At the ML-PBEsol level, Cu1 N3 Ni2 Sc3(201) [Cccm] shows a work function φ of 3.6 eV.
At the ML-r2SCAN+rVV10 level, F1 Mo2 Na3 O7(0001) [P6_3/mmc] shows an IP of 7.2 eV.
At the ML-r2SCAN+rVV10 level, Pd1 Zn5 [P6/mmm] shows a heat of formation of -0.2 eV per atom.
According to ML-r2SCAN+rVV10 with HSE06 band edges, the cuprite Cu2O(111)/orthorhombic BaZnOS(001) interface has a valence band step from BaZnOS to Cu2O of 0.5 eV.
According to ML-r²SCAN, amorphous Zr66B22Si12 (remark: a learned potential made the glass) has a material density of 6.0 g/cm3.
At the ML-r²SCAN level, amorphous Ca59La24Ti17 (remark: a learned potential made the glass; the modulus is about 15% above a fully relaxed glass's) shows a Young modulus of 21 GPa.
According to ML-r²SCAN, neutral Va_O in La1 Na1 O5 U1 [P-1] (under oxygen-rich conditions) has a formation enthalpy of 4.1 eV.
According to ML-HSE06, As4 Br18 Cs3 Fr3 [Pnnm] has a predicted energy band gap of 2.7 eV.
At the ML model of a dielectric-dependent hybrid+SOC level, YGa0.25Sc0.75O3/BaGeO3 on SrSnO3(001) (remark: this method failed a lab check) shows a valence band step from BaGeO3 to YGa0.25Sc0.75O3 of -0.1 eV.
At the ML-r²SCAN level, Os3Rh on amorphous ZrO2 (remark: a learned potential made the glass; this method failed a lab check) shows an effective metal work function of 4.6 eV.
At the ML-r²SCAN level, N1 Sb1 Ti6 [Amm2] shows a plasma frequency of 2.0 eV.
At the ML-r2SCAN+U level, Ho1 O3 V1 [P2_1] shows a G of 86 GPa.
According to ML-r2SCAN+rVV10, amorphous Ta88Y12 oxide (remark: a learned potential made the glass) has a material density of 7.4 g/cm3.
At the ML-r²SCAN level, Hg2TeSe [R3m] shows a heat of formation of -0.2 eV per atom.
According to ML-r2SCAN+rVV10, amorphous Hf0.53Al0.34Zr0.13O1.83 (remark: a learned potential made the glass) has a material density of 7.2 g/cm3.
At the ML-PBEsol level, Li3Hf2Ga9Cu2 [P3m1] shows a heat of formation of -0.3 eV per atom.